Surrogate-model predictions

At the ML-estimated r2SCAN+rVV10 level, Pm-3m HfIr3(110) on Fm-3m Ag(110) shows a separation work of 3.74 J m⁻².

At the ML-estimated r2SCAN+rVV10 level, tetragonal YSi$_2$(101) on top of orthorhombic CuSbS$_2$(001) (remark: this method failed a lab check: work of separation) shows a separation work of 1.41 J m⁻².

At the ML-estimated r2SCAN+rVV10 level, rhombohedral Bi(01$\bar{1}$5) on top of rhombohedral RbDyO$_2$(10$\bar{1}$4) (remark: this method failed a lab check: work of separation) shows a separation work of 0.45 J m⁻².

At the ML-estimated r2SCAN+rVV10 level, hexagonal SrPd$_5$(10$\bar{1}$0) on top of orthorhombic Nb$_2$B$_3$(010) shows a separation work of 4.47 J m⁻².

At the ML-estimated r2SCAN+rVV10 level, cubic ScN(100) on top of MoSi2-type OsAl$_2$(001) shows a separation work of 3.74 J m⁻².

At the ML-estimated r2SCAN+rVV10 level, hexagonal SrAg$_5$(10$\bar{1}$0) on top of NaCl-type KH(100) (remark: this method failed a lab check: work of separation) shows a separation work of 0.61 J m⁻².

At the ML-estimated r2SCAN+rVV10 level, α-Al(111) on top of CrB-type TaB(010) shows a separation work of 4.03 J m⁻².

According to ML-estimated r2SCAN+rVV10, orthorhombic GeS(100) on top of hexagonal MoSe$_2$(0001) has a separation work of 0.36 J m⁻².

At the ML-estimated r2SCAN+rVV10 level, orthorhombic IrSi(010) on top of orthorhombic NiSi(001) shows a separation work of 3.3 J m⁻².

At the ML-estimated r2SCAN+rVV10 level, cubic ScAs(100) on top of tetragonal AlInP$_2$(001) [zincblende (100)] (remark: this method failed a lab check: work of separation) shows a separation work of 1.37 J m⁻².

At the ML-estimated r2SCAN+rVV10 level, cubic LuRh$_2$(111) on top of hexagonal BeO(10$\bar{1}$0) (remark: this method failed a lab check: work of separation) shows a separation work of 1.84 J m⁻².

According to ML-estimated r2SCAN+rVV10, hexagonal AlB$_2$(0001) on top of trigonal NiTe$_2$(0001) has a separation work of 0.81 J m⁻².

According to ML-estimated r2SCAN+rVV10, cubic LaZn(110) on top of hexagonal MnBi(10$\bar{1}$0) has a separation work of 1.53 J m⁻².

According to ML-estimated r2SCAN+rVV10, trigonal SiTe$_2$(0001) on top of tetragonal Mo$_2$N(101) has a separation work of 2.87 J m⁻².

According to ML-estimated r2SCAN+rVV10, tetragonal Na$_2$HgO$_2$(110) on top of cubic RuSi(110) has a separation work of 2.22 J m⁻².

At the ML-estimated r2SCAN+rVV10 level, hexagonal Ta$_2$GaC(0001) on top of triclinic Nb$_2$Se$_9$(001) (remark: this method failed a lab check: work of separation) shows a separation work of 3.13 J m⁻².